# Properties predicted by machine learning for possibly hypothetical materials (not first-principles results)

With ML-r2SCAN+rVV10 shifted to the HSE06 gap, we obtain for C4H8CuN4O8 in C2/c a refractive index at long wavelengths of 1.7.
With ML-r2SCAN shifted to the HSE06 gap, we obtain for Li2Ca2Bi2Te3S3 in P21 a refractive index at long wavelengths of 3.1.
Calculations on C10H26F2N6NiO8 in P-1 with ML-r2SCAN+rVV10 shifted to the HSE06 gap yield a refractive index at long wavelengths of 1.60.
With ML-r2SCAN+rVV10 shifted to the HSE06 gap, we obtain for C5H6AgClN2O4 in P-1 a refractive index at long wavelengths of 1.8.
Calculations on CdNiF4 in Cmmm with ML-r2SCAN+U shifted to the HSE06 gap yield a refractive index at long wavelengths of 1.54.
With ML-r2SCAN+rVV10 shifted to the HSE06 gap, we obtain for BiCs2Na in P63/mmc a refractive index at long wavelengths of 2.8.
With ML-r2SCAN shifted to the HSE06 gap, we obtain for Na2O7SrTa2 in I4/mmm a refractive index at long wavelengths of 1.9.
With ML-r2SCAN+rVV10 shifted to the HSE06 gap, we obtain for AuBr5Cl8Na2Ta2 in P-3 a refractive index at long wavelengths of 2.0.